| Formula | Space group | Functional | Static dielectric constant ε_0 |
|---|---|---|---|
| ZnSiO3 (zinc metasilicate) | Imma, orthorhombic | ML-r2SCAN | 17.9 |